Values estimated by a neural network for real and hypothetical materials (not calculations):

Within ML-r²SCAN+rVV10, the (11-20) surface plane of cesium rubidium bromide (CsRb8Br) in P3m1, No. 156 is found to have a surface energy γ of 0.12 J m-2.

BaVSe4 in Pc was studied in ML-HSE06, where its estimated band-gap energy equals 1.16 eV.

Within ML-r²SCAN+rVV10, the titanium ditelluride/lead iodide monolayer junction is found to have an unrelaxed work of adhesion of 0.20 J m-2.

Within ML-r²SCAN+rVV10 with HSE06 band edges, the V3B4 (001) [Immm]/Cu2CdSnTe4 (101) [I-42m] contact (remark: this method failed a lab check) is found to have an Ec − EF at the interface of 0.14 eV.

Within ML-r²SCAN+rVV10, melt-quenched amorphous Ge10Te57Se33 (remark: a learned potential made the glass) is found to have a formation energy relative to the pure elements of 0.04 eV/atom.

Within ML-r2SCAN, a single nickel impurity atom in palladium in Fm-3m, No. 225 is found to have a heat of solution with respect to the pure elemental solute of 0.03 eV.

Within ML-r²SCAN+rVV10, C16H28Cl2N4PtS2 in P-1, No. 2 is found to have an average electron effective mass of 7.9 m_0.

Within ML-r²SCAN+rVV10, CuAu(101) on ZnF2(110) (rutile structure) (remark: this method failed a lab check) is found to have a work of separation of 0.63 J m-2.